Fr3CuF6 (P2_1/c, no. 14) by ML-r²SCAN+U → effective hole mass 20 m_0
Li2Y3U3Te12Au4 (R3) by ML-r²SCAN+rVV10 → effective hole mass 2.5 m_0
SnReO4Cl (C222) by ML-r²SCAN+rVV10 → effective hole mass 2.2 m_0
MnAlGaSe4 (P6_1, no. 169) by ML-HSE06 with spin-orbit coupling where it matters, averaged at 300 K, over all directions → average hole effective mass (HSE06) 2.4 m_0
Gd4Hf3O12 (P-1, no. 2) by ML-r2SCAN meta-GGA → effective hole mass 8 m_0
Ag3AsTe2S2 (C2) by ML-r²SCAN+rVV10 → effective hole mass 0.7 m_0
Gd3HoSb4O16 (P-1, no. 2) by ML-r2SCAN meta-GGA → effective hole mass 7 m_0
ScSbTe3 (P-4n2), carriers: holes by ML-HSE06 with spin-orbit coupling where it matters, averaged at 300 K, over all directions → average hole effective mass (HSE06) 0.4 m_0
C15H14F2N2O (P21212) by ML-r²SCAN+rVV10 → effective hole mass 10 m_0
YBiRh2F12 (P312, no. 149) by ML-r2SCAN meta-GGA → effective hole mass 16 m_0
MnAlBO5 (P-1, no. 2) by ML-r²SCAN+U+rVV10 → mean hole effective mass mh* 3.2 m_0
Li3MgCdAs4P9 (Cm, no. 8) by ML-r2SCAN meta-GGA → effective hole mass 0.7 m_0
Si6H10N4O (P-1, no. 2) by ML-r²SCAN+rVV10 → effective hole mass 5 m_0
Y8ScAl7O24 (P-1, no. 2) by ML-r2SCAN meta-GGA → effective hole mass 2.6 m_0
rubidium magnesium trifluoride (RbMgF3) (P6_3/mmc, no. 194) by ML-r²SCAN+rVV10 → effective hole mass 7 m_0
Li6MoP4 (P6_3mc, no. 186) by ML-r²SCAN+rVV10 → effective hole mass 1.0 m_0
RbKTlCl3 (P2_1/m, no. 11) by ML-r²SCAN+rVV10 → effective hole mass 6 m_0
ordered Sr0.5Ca0.5MnGeO5 (P2/c, no. 13) by ML-r²SCAN+U → effective hole mass 5 m_0
SiSnH2C2O (P-1, no. 2) by ML-r2SCAN meta-GGA → effective hole mass 1.3 m_0
NdBeSiBN4 (P31c, no. 159) by ML-r2SCAN meta-GGA → effective hole mass 1.1 m_0
CrVO2(OH)2 (Pm) by ML-r²SCAN+rVV10 → effective hole mass 5 m_0
Ga9H8S3NO2 (P-1, no. 2) by ML-r²SCAN+rVV10 → effective hole mass 2.7 m_0
BeAlBON2 (R3m, no. 160) by ML-r2SCAN meta-GGA → effective hole mass 1.1 m_0
HoYSe4 (P2/m, no. 10) by ML-r²SCAN+rVV10 → effective hole mass 0.7 m_0
Mg2ZnTe3 (Cmc2_1, no. 36) by ML-HSE06 + spin-orbit coupling → effective hole mass 0.8 m_0
C11H13NO2 (C2, no. 5) by ML-r²SCAN+rVV10 → effective hole mass 8 m_0
Ca2Fe(SbO3)2 (C2/m, no. 12) by ML-r²SCAN+U → effective hole mass 9 m_0
MgAl3Zn2Ge3N9 (P-6c2, no. 188) by an ML model of a calculation of effective masses (r²SCAN on HSE06's structure, without spin-orbit coupling) → mean hole effective mass mh* 1.7 m_0
C8H8O5 (P-1, no. 2) by ML-r²SCAN+rVV10, averaged at 300 K → mean hole effective mass mh* 8 m_0
PrTmTeS3 (Imma, no. 74) by ML-r2SCAN meta-GGA → effective hole mass 0.5 m_0
calcium pyrotantalate (Ca2Ta2O7) (C2/m, no. 12) by ML-r2SCAN meta-GGA → effective hole mass 2.9 m_0
NaTl2AsCl6 (R-3, no. 148) by ML-r²SCAN+rVV10 → effective hole mass 3.1 m_0